Estimates from a network trained on simulations

Calculations on the (101) surface of BaCr (P4/mmm) with ML-r2SCAN yield an electron work function of 2.52 eV.